## niobium cobalt boride NbCo2B (space group P2_1/c), B_Co + Co_B antisite pair, charge: 0
ML-DFT (r2SCAN) results
total energy change on exchanging the positions of two nearby atoms: 2.92 eV

## LiTl2B2P5 (space group Pn-3m), Tl_B + B_Tl antisite pair, charge: 0
ML-DFT (r2SCAN) results
total energy change on exchanging the positions of two nearby atoms: 2.53 eV

## aluminum telluride Al2Te5 (space group C2/c), Te_Al + Al_Te antisite pair, charge: 0
ML-r²SCAN+rVV10 results
total energy change on exchanging the positions of two nearby atoms: 2.24 eV

## monoclinic Y₂Mn₂Te₅ (yttrium manganese telluride) (space group #8), one yttrium and one manganese atom with their lattice sites swapped, charge: 0
ML-DFT (r2SCAN) results
total energy change on exchanging the positions of two nearby atoms: 0.44 eV

## lithium gallium silicide LiGa6Si (space group Imma), Li_Ga + Ga_Li antisite pair, charge: 0
ML-DFT (r2SCAN) results
total energy change on exchanging the positions of two nearby atoms: 0.53 eV

## Ba-Ag-Zn compound BaAg2Zn3 (space group P6/mmm), Ba_Zn + Zn_Ba antisite pair, charge: 0
ML-DFT (r2SCAN) results
total energy change on exchanging the positions of two nearby atoms: 2.59 eV

## La-Fe-Al compound LaFeAl (space group P4/nmm), La_Al + Al_La antisite pair, charge: 0
ML-DFT (r2SCAN) results
total energy change on exchanging the positions of two nearby atoms: 2.25 eV

## SiO2 (space group P-3m1), O and Si on each other's sites, charge: 0
ML-r²SCAN+rVV10 results
total energy change on exchanging the positions of two nearby atoms: 12.85 eV

## Nb8InSb (space group P4/m), In and Nb on each other's sites, charge: 0
ML-DFT (r2SCAN) results
total energy change on exchanging the positions of two nearby atoms: 0.40 eV

## Ga-Ru-Au compound Ga2RuAu (space group P4/mmm), Au_Ru + Ru_Au antisite pair, charge: 0
ML-DFT (r2SCAN) results
total energy change on exchanging the positions of two nearby atoms: 0.66 eV

## Y-Ru-Al compound Y2RuAl (space group P4/mmm), Al_Ru + Ru_Al antisite pair, charge: 0
ML-DFT (r2SCAN) results
total energy change on exchanging the positions of two nearby atoms: 0.73 eV

## Mg-Pm-Nd-Zn compound MgPmNdZn (space group P4mm), Pm_Nd + Nd_Pm antisite pair, charge: 0
ML-DFT (r2SCAN) results
total energy change on exchanging the positions of two nearby atoms: -0.04 eV

## BZnSbO (space group P4/nmm), Sb_Zn + Zn_Sb antisite pair, charge: 0
ML-DFT (r2SCAN) results
total energy change on exchanging the positions of two nearby atoms: 2.35 eV

## hafnium diarsenide (space group Pnma), Hf_As + As_Hf antisite pair, charge: 0
ML-DFT (r2SCAN) results
total energy change on exchanging the positions of two nearby atoms: 3.46 eV

## magnesium tungsten phosphide Mg3WP4 (space group P-6m2), W_Mg + Mg_W antisite pair, charge: 0
ML-DFT (r2SCAN) results
total energy change on exchanging the positions of two nearby atoms: 2.27 eV

## magnesium nickel niobium oxide Mg3NiNb2O9 (space group P-3m1), Nb_Ni + Ni_Nb antisite pair, charge: 0
ML-r²SCAN+U results
total energy change on exchanging the positions of two nearby atoms: 1.20 eV

## LaPtGa (space group Pnma), Ga and Pt on each other's sites, charge: 0
ML-DFT (r2SCAN) results
total energy change on exchanging the positions of two nearby atoms: 0.81 eV

## KCuCO3 (space group C2/m), C_K + K_C antisite pair, charge: 0
ML-DFT (r2SCAN) results
total energy change on exchanging the positions of two nearby atoms: 5.46 eV

## TiSi2 (space group Cmcm), Si and Ti on each other's sites, charge: 0
ML-DFT (r2SCAN) results
total energy change on exchanging the positions of two nearby atoms: 3.78 eV

## palladium monogermanide (space group C2/m), Pd_Ge + Ge_Pd antisite pair, charge: 0
ML-DFT (r2SCAN) results
total energy change on exchanging the positions of two nearby atoms: 1.52 eV

## AgSe (space group P-1), Ag and Se on each other's sites, charge: 0
ML-DFT (r2SCAN) results
total energy change on exchanging the positions of two nearby atoms: 1.60 eV

## In3AlAs4 (space group P-43m), Al and In on each other's sites, charge: 0
ML-r²SCAN+rVV10 results
total energy change on exchanging the positions of two nearby atoms: -0.07 eV

## ZnRuSn4 (space group I4/mcm), Zn and Sn on each other's sites, charge: 0
ML-DFT (r2SCAN) results
total energy change on exchanging the positions of two nearby atoms: 1.02 eV

## Fe2Te2Pd3Se3 (space group P1), Pd_Se + Se_Pd antisite pair, charge: 0
ML-DFT (r2SCAN) results
total energy change on exchanging the positions of two nearby atoms: 1.71 eV

## RhZr2Te4 (space group C2/m), Zr and Rh on each other's sites, charge: 0
ML-DFT (r2SCAN) results
total energy change on exchanging the positions of two nearby atoms: 1.28 eV

## lithium silver indium telluride LiAgIn2Te4 (space group Pc), In_Li + Li_In antisite pair, charge: 0
ML-DFT (r2SCAN) results
total energy change on exchanging the positions of two nearby atoms: 0.56 eV

## TiRu3O8 (space group Immm), Ru and Ti on each other's sites, charge: 0
ML-DFT (r2SCAN) results
total energy change on exchanging the positions of two nearby atoms: -0.17 eV

## zirconium silver antimonide Zr6AgSb2 (space group P-62m), Ag_Zr + Zr_Ag antisite pair, charge: 0
ML-DFT (r2SCAN) results
total energy change on exchanging the positions of two nearby atoms: 1.74 eV

## tantalum germanide Ta3Ge (space group Cmcm), Ge_Ta + Ta_Ge antisite pair, charge: 0
ML-DFT (r2SCAN) results
total energy change on exchanging the positions of two nearby atoms: 2.85 eV

## Nb6C3N (space group R3), C and N on each other's sites, charge: 0
ML-DFT (r2SCAN) results
total energy change on exchanging the positions of two nearby atoms: -0.10 eV

## La2TiIrSe4O2 (space group C2/m), La_Se + Se_La antisite pair, charge: 0
ML-DFT (r2SCAN) results
total energy change on exchanging the positions of two nearby atoms: 5.90 eV

## CaYAuGa (space group P4mm), Au and Y on each other's sites, charge: 0
ML-DFT (r2SCAN) results
total energy change on exchanging the positions of two nearby atoms: 1.96 eV